Estimates for ideal, clean interfaces

a PdHg(110)/LaZn(110) stack was studied in estimated r2SCAN+rVV10, where its work of separation equals 2.1 J/m².

Within estimated r2SCAN+rVV10, the NiAl(110)/KTaO3(110) interface (remark: this method failed a lab check: a work of adhesion's change between two substrates) is found to have a work of separation of 0.9 J/m².